- amorphous Ni87Co13 oxynitride with 17% N: ML-DFT-r2SCAN (remark: a learned potential made the glass) ε(0) 13.3
- non-crystalline SiO2-Na2O-Al2O3 (molar ratio 56.1:25.9:18): ML-DFT-r2SCAN (remark: a learned potential made the glass) ε(0) 6.04
- non-crystalline ZrO2-ZnO-SiO2 (molar ratio 72:20:8): ML-DFT-r2SCAN (remark: a learned potential made the glass) ε(0) 20.7
- amorphous Si76Zr17P7 oxide: ML-DFT-r2SCAN (remark: a learned potential made the glass) ε(0) 5.17
- non-crystalline TeO2-PbO-Nb2O5-La2O3 (molar ratio 47.9:29.4:13.5:9.2): ML-DFT-r2SCAN (remark: a learned potential made the glass) ε(0) 21.3
- non-crystalline Nb2O5-HfO2-SiO2 (molar ratio 32.5:57:10.6): ML-DFT-r2SCAN (remark: a learned potential made the glass) ε(0) 18.0
- non-crystalline Si0.62La0.38O1.23N0.39: ML-DFT-r2SCAN (remark: a learned potential made the glass) ε(0) 13.5
- non-crystalline Lu2O3-P2O5-B2O3 (molar ratio 55:26:19): ML-DFT-r2SCAN (remark: a learned potential made the glass) ε(0) 9.6
- non-crystalline La2O3-Al2O3-HfO2 (molar ratio 49.2:20.3:30.5): ML-DFT-r2SCAN (remark: a learned potential made the glass) ε(0) 20.9
- amorphous Hf62La30Ir8 oxide: ML-DFT-r2SCAN (remark: a learned potential made the glass) ε(0) 20.9
- amorphous Ir86Lu14 oxide: ML-DFT-r2SCAN (remark: a learned potential made the glass) ε(0) 14.4
- amorphous Ta57N43 oxide: ML-DFT-r2SCAN (remark: a learned potential made the glass) ε(0) 17.3
- non-crystalline Y2O3-Nb2O5 (molar ratio 52:48): ML-DFT-r2SCAN (remark: a learned potential made the glass) ε(0) 21.4
- amorphous Ge38Se39Te23: ML-DFT-r2SCAN (remark: a learned potential made the glass) ε(0) 15.5
- non-crystalline C9N29Si62 (2.869 g/cc): ML-DFT-r2SCAN (remark: a learned potential made the glass) ε(0) 14.6
- amorphous Zn55Si37Ti8 oxide: ML-DFT-r2SCAN (remark: a learned potential made the glass) ε(0) 9.3
- non-crystalline Al2O3-Y2O3-SiO2 (molar ratio 74.8:12.1:13.1): ML-DFT-r2SCAN (remark: a learned potential made the glass) ε(0) 9.4
- non-crystalline La2O3-SiO2-ZnO (molar ratio 31.6:44.7:23.7): ML-DFT-r2SCAN (remark: a learned potential made the glass) ε(0) 15.9
- amorphous Te61W39 oxide: ML-DFT-r2SCAN (remark: a learned potential made the glass) ε(0) 22.6
- amorphous Hf8Sb21As71: ML-DFT-r2SCAN (remark: a learned potential made the glass) ε(0) 24.1
- non-crystalline SnO2-Ga2O3-SiO2 (molar ratio 84.3:8.1:7.6): ML-DFT-r2SCAN (remark: a learned potential made the glass) ε(0) 13.6
- non-crystalline PbO-Ta2O5-ZrO2 (molar ratio 77.6:9.3:13.1): ML-DFT-r2SCAN (remark: a learned potential made the glass) ε(0) 22.0
- amorphous Sn57In43 oxide: ML-DFT-r2SCAN (remark: a learned potential made the glass) ε(0) 15.4
- non-crystalline Hf0.9Y0.1O1.02N0.62: ML-DFT-r2SCAN (remark: a learned potential made the glass) ε(0) 23.4
- non-crystalline Y2O3-P2O5-Nb2O5 (molar ratio 39:35:26): ML-DFT-r2SCAN (remark: a learned potential made the glass) ε(0) 13.2
- non-crystalline S37Ge23Sb22As18: ML-DFT-r2SCAN (remark: a learned potential made the glass) ε(0) 17.7
- non-crystalline Se37Sb24S23Te16: ML-DFT-r2SCAN (remark: a learned potential made the glass) ε(0) 23.2
- amorphous Nb71B12H14N3 at 2.899 g/cm³: ML-DFT-r2SCAN (remark: a learned potential made the glass) ε(0) 17.0
- non-crystalline In2O3-HfO2-ZnO (molar ratio 41.8:39.7:18.4): ML-DFT-r2SCAN (remark: a learned potential made the glass) ε(0) 17.1
- non-crystalline Se35Te30Sn19Ga16: ML-DFT-r2SCAN (remark: a learned potential made the glass) ε(0) 26.0
- amorphous Si52B34Cu14 oxide: ML-DFT-r2SCAN (remark: a learned potential made the glass) ε(0) 4.25
- non-crystalline ZrO2-Sc2O3-Al2O3 (molar ratio 81:9.5:9.5): ML-DFT-r2SCAN (remark: a learned potential made the glass) ε(0) 21.1